* tetragonal Pt₃Ge(112)/orthorhombic Sr₂Nb₂O₇(010) stack: ML-r²SCAN+rVV10 with HSE06 band edges (remark: this method failed a lab check) Schottky barrier height for electrons 0.39 eV
* hexagonal Pm(0001)/cubic CeO₂(111) stack: ML-r²SCAN+rVV10 with HSE06 band edges (remark: this method failed a lab check; 4f levels left out) Schottky barrier height for electrons 0.72 eV
* cubic LaRu₂(100)/triclinic Zn₂V₂O₇(001) stack: ML-r²SCAN+rVV10 with HSE06 band edges (remark: this method failed a lab check) Schottky barrier height for electrons 0.45 eV
* hexagonal Mo₂GaC(10-10)/trigonal La₂O₂S(01-11) stack: ML-r²SCAN+rVV10 with HSE06 band edges (remark: this method failed a lab check) Schottky barrier height for electrons 1.41 eV
* Pm-3m SmRh(110) on P2/c ZnWO4(110): ML-r²SCAN+rVV10 with HSE06 band edges (remark: this method failed a lab check; 4f levels left out) Schottky barrier height for electrons 0.40 eV
* monoclinic Ni₃Sn₄(100)/rhombohedral GeSb₂Te₄(0001) stack: ML-r²SCAN+rVV10 with HSE06 band edges (remark: this method failed a lab check) Schottky barrier height for electrons 0.07 eV
* P63/mmc Nb2GaC(0001) on Fm-3m K2Te(111): ML-r²SCAN+rVV10 with HSE06 band edges (remark: this method failed a lab check) Schottky barrier height for electrons -0.09 eV
* Pm-3m VTc(110) on R-3m NaYS2(10-14): ML-r²SCAN+rVV10 with HSE06 band edges (remark: this method failed a lab check) Schottky barrier height for electrons 0.44 eV
* cubic Ir(110)/trigonal SrMg₂Sb₂(0001) stack: ML-r²SCAN+rVV10 with HSE06 band edges (remark: this method failed a lab check) Schottky barrier height for electrons 0.47 eV
* orthorhombic IrGe(011)/orthorhombic AlGaN₂(010) [wurtzite (10-10)] stack: ML-r²SCAN+rVV10 with HSE06 band edges (remark: this method failed a lab check) Schottky barrier height for electrons 2.11 eV
* tetragonal Nb₄N₅(100)/tetragonal Ag₂BaGeS₄(001) stack: ML-r²SCAN+rVV10 with HSE06 band edges (remark: this method failed a lab check) Schottky barrier height for electrons 0.41 eV
* monoclinic MoO₂(10-1)/orthorhombic Mg₂SiO₄(010) stack: ML-r²SCAN+rVV10 with HSE06 band edges (remark: this method failed a lab check) Schottky barrier height for electrons 3.30 eV
* cubic FeCo(110)/defect chalcopyrite ZnAl₂Se₄(100) stack: ML-r²SCAN+rVV10 with HSE06 band edges (remark: this method failed a lab check) Schottky barrier height for electrons 1.91 eV
* P6/mmm TaB2(0001) on Pnnm Sc4Se3(010): ML-r²SCAN+rVV10 with HSE06 band edges (remark: this method failed a lab check) Schottky barrier height for electrons 0.63 eV
* CsCl-type NdHg(110)/cubic SiGe(110) stack: ML-r²SCAN+rVV10 with HSE06 band edges (remark: this method failed a lab check; 4f levels left out) Schottky barrier height for electrons 0.68 eV
* P-6m2 MoC(10-10) on Pnma SrZrO3(010), fit 2: ML-r²SCAN+rVV10 with HSE06 band edges (remark: this method failed a lab check) Schottky barrier height for electrons 2.52 eV